ML-HSE06+SOC predicts that the interface of InP$_{0.6875}$As$_{0.3125}$ with In$_{0.75}$Al$_{0.25}$As$_{0.9375}$P$_{0.0625}$, strained to InP (001) has a predicted bandgap of InAs$_{0.3125}$P$_{0.6875}$ of 1.0 eV.
ML-HSE06+SOC gives the interface of Al$_{0.6875}$Ga$_{0.3125}$As$_{0.5625}$Sb$_{0.4375}$ with In$_{0.125}$Al$_{0.125}$Ga$_{0.75}$As$_{0.9375}$Sb$_{0.0625}$, strained to GaAs (001) a predicted bandgap of Al$_{0.6875}$Ga$_{0.3125}$As$_{0.5625}$Sb$_{0.4375}$ of 1.2 eV.
ML-HSE06+SOC gives the interface of InAs with Al$_{0.8125}$Ga$_{0.1875}$P, strained to In$_{0.5}$Ga$_{0.5}$As (001) a predicted bandgap of InAs of 0.33 eV.
ML-HSE06+SOC gives Zn0.6875Mg0.3125S0.4375Se0.5625/Hg0.125Zn0.5Cd0.375Se on GaAs(001) a predicted bandgap of Zn$_{0.6875}$Mg$_{0.3125}$S$_{0.4375}$Se$_{0.5625}$ of 2.9 eV.
ML-HSE06+SOC predicts that the interface of Al$_{0.9375}$In$_{0.0625}$As with Ga$_{0.1875}$In$_{0.8125}$As, strained to In$_{0.625}$Al$_{0.375}$As (001) has a predicted bandgap of In$_{0.0625}$Al$_{0.9375}$As of 1.6 eV.
ML-HSE06+SOC predicts that the interface of Al$_{0.9375}$Ga$_{0.0625}$As$_{0.4375}$Sb$_{0.5625}$ with Al$_{0.4375}$In$_{0.5625}$As, strained to ZnTe (001) has a predicted bandgap of Al$_{0.9375}$Ga$_{0.0625}$As$_{0.4375}$Sb$_{0.5625}$ of 1.4 eV.
ML-HSE06+SOC predicts that the interface of GaSb$_{0.6875}$P$_{0.3125}$ with Mg$_{0.9375}$Zn$_{0.0625}$S, strained to InP (001) has a predicted bandgap of GaP$_{0.3125}$Sb$_{0.6875}$ of 0.9 eV.
ML-HSE06+SOC gives the interface of Ge with In$_{0.4375}$Al$_{0.5625}$As$_{0.1875}$P$_{0.8125}$, strained to GaAs (001) a predicted bandgap of Ge of 0.7 eV.
ML-HSE06+SOC gives the interface of In$_{0.375}$Ga$_{0.625}$As$_{0.75}$P$_{0.25}$ with ZnSe$_{0.9375}$S$_{0.0625}$, strained to InP (110) a predicted bandgap of In$_{0.375}$Ga$_{0.625}$As$_{0.75}$P$_{0.25}$ of 0.7 eV.
ML-HSE06+SOC gives the interface of In$_{0.375}$Ga$_{0.625}$As$_{0.1875}$P$_{0.8125}$ with Ga$_{0.1875}$In$_{0.8125}$P, strained to InP (001) a predicted bandgap of In$_{0.375}$Ga$_{0.625}$As$_{0.1875}$P$_{0.8125}$ of 1.1 eV.
ML-HSE06+SOC gives the interface of In$_{0.4375}$Ga$_{0.5625}$As$_{0.8125}$P$_{0.1875}$ with Al$_{0.875}$In$_{0.125}$Sb, strained to In$_{0.8125}$Ga$_{0.1875}$As (001) a predicted bandgap of In$_{0.4375}$Ga$_{0.5625}$As$_{0.8125}$P$_{0.1875}$ of 0.50 eV.
ML-HSE06+SOC predicts that the interface of In$_{0.3125}$Al$_{0.6875}$As$_{0.375}$P$_{0.625}$ with Zn$_{0.4375}$Mg$_{0.5625}$S$_{0.4375}$Se$_{0.5625}$, strained to In$_{0.3125}$Ga$_{0.6875}$As (001) has a predicted bandgap of In$_{0.3125}$Al$_{0.6875}$As$_{0.375}$P$_{0.625}$ of 1.9 eV.
ML-HSE06+SOC gives the interface of Cd$_{0.3125}$Hg$_{0.6875}$Te with Mg$_{0.75}$Zn$_{0.25}$Te, strained to CdTe (001) a predicted bandgap of Hg$_{0.6875}$Cd$_{0.3125}$Te of 0.14 eV.
ML-HSE06+SOC gives In0.5Al0.5As0.5625P0.4375/In0.25Al0.75As0.25Sb0.75 on GaAs(001) a predicted bandgap of In$_{0.5}$Al$_{0.5}$As$_{0.5625}$P$_{0.4375}$ of 1.9 eV.
ML-HSE06+SOC predicts that the interface of InAs with In$_{0.6875}$Al$_{0.3125}$As$_{0.125}$P$_{0.875}$, strained to AlAs$_{0.25}$Sb$_{0.75}$ (001) has a predicted bandgap of InAs of 0.30 eV.
ML-HSE06+SOC predicts that the interface of In$_{0.6875}$Ga$_{0.3125}$As$_{0.75}$P$_{0.25}$ with Al$_{0.6875}$In$_{0.3125}$As, strained to Zn$_{0.375}$Cd$_{0.625}$Se (001) has a predicted bandgap of In$_{0.6875}$Ga$_{0.3125}$As$_{0.75}$P$_{0.25}$ of 0.7 eV.